Calculated results with some random noise added

approximate HSE06 hybrid DFT predicts that substitutional Y on the Hf site next to substitutional N on the O site in baddeleyite-type hafnium(IV) oxide has a complex binding energy for (N(O)-Y(Hf))′′ formed from N(O)′ + Y(Hf)′ (positive means attraction) of -0.4 eV.
approximate HSE06 hybrid DFT gives a Ga vacancy defect next to substitutional Si on the Ga site in GaN (gallium mononitride) a complex binding energy for (Si(Ga)-Vac(Ga))′′ formed from Si(Ga)• + Vac(Ga)′′′ (positive means attraction) of 1.97 eV.
approximate HSE06 hybrid DFT gives a substitutional Zn atom next to a substitutional Zn atom in Si (elemental silicon) a complex binding energy for (Zn(Si)-Zn(Si))• formed from Zn(Si)× + Zn(Si)• (positive means attraction) of 1.49 eV.
approximate HSE06 hybrid DFT gives substitutional C on the N site next to substitutional Be on the Al site in AlN (aluminium nitride) a (-1/-2) double acceptor level above the valence band of 3.01 eV.
approximate r2SCAN meta-GGA predicts that Bi migration by the vacancy mechanism in SiC (P63mc) (4H, on Si's site, paired with a vacancy of Si, charge -2, unpaired electrons: 1) has a (0 0 1) in-plane migration barrier of 2.56 eV.
approximate HSE06 hybrid DFT gives Ge on Zr's site next to a vacancy of Zr in monoclinic ZrO2 (P21/c) (remark: the host may rearrange around Ge_Zr–v_Zr(0); the host may rearrange around v_Zr(0); v_Zr can rearrange into a lower defect) a complex binding energy for neutral pair from neutral constituents (positive means attraction) of 1.1 eV.
approximate HSE06 hybrid DFT gives substitutional Se on the As site next to antisite As on the Ga sublattice in GaAs (gallium monoarsenide) a complex binding energy for Fermi energy at the valence band edge (positive means attraction) of -1.03 eV.